Estimates, from a fitted model

Table. ML-estimated bandgap [eV].
ZnAg0.41SnSe4Cu1.59: 0.99
ScAl3O6: 6.72
RbP3Ru2O12: 1.39
InN0.8Ni0.2: 0.76
Tl2SeI6: 1.22
ZnP2S6: 2.68
VAlTe2Se8: 0.96
Zr0.1Hf0.9S3: 2.06
P21 LiBi0.08Cr0.92P2O7: 3.20
CeCu3Te3: 0.54
I-42m Tl2ZnGeO4: 3.10
CsTbSe2: 2.93
Gd0.7Dy0.3VS4: 1.50
I4/mcm KHCl2: 7.89
C0.8O0.2: 2.29
Al2H18C6As3N3O12: 4.56
Rb2CaGeO4: 4.78
Na0.41K0.59AsSe2: 1.89
TlBi0.62Sb0.38Te2: 0.10
Mg2.85Be0.15Sb1.5Bi0.49Te0.01: 0.46
Mo0.26W0.74Se0.51S1.49: 1.90
P21 Rb2Tm4GeO9: 4.94
Cs3Bi0.48Sb1.52Cl9: 2.82
Ta0.04InAs0.96F6: 4.52
Ba0.2Sr1.8ZnWO6: 3.65
Li0.81Zn0.19Ge1.9Ga0.1N3: 3.61
Hg3AsS4Cl0.3F0.7: 2.38
Pna21 Mg0.29Mn0.71SiN2: 3.64
Cs3V3(NO6)2: 2.66
As0.3Bi0.7SI: 1.59
Y2NiRuO6: 0.80
Rb4Pd2RuBr15: 1.18